Estimates, from a fitted model

compound | ML-estimated formation enthalpy [eV/atom]
CaBTiO4F = -3.28
Pt1 Rb2 Se2 = -1.01
Ge4Pd = -0.17
O1 Re1 Se1 = -0.93
Ba1 Ge3 S7 = -0.88
Bi2 K8 Mn2 O9 = -1.63
La1 O2 = -3.27
ZnSe0.56O0.44 = -1.22
H2 Na2 O5 S1 = -1.72
Er5Al3 = -0.42
AlMoC = -0.29
Eu1 F4 Na1 = -3.81
In7 Pd9 = -0.61
Li3 Si1 = -0.25
Ag1 Er1 Ge2 Te4 = -0.53
Ti2Co3I = -0.44
Ba1 Cl2 K4 O2 = -2.07
Cd9 Cl11 Cu1 P3 = -0.98
Cr5 Si2 = -0.29
Ho2 O7 Pt2 = -2.24
O2 Sb3 = -0.87
F26 Na6 Sn5 = -2.81
R-3c Li4CdCl6 = -1.90
Cd1 F4 Li2 = -2.84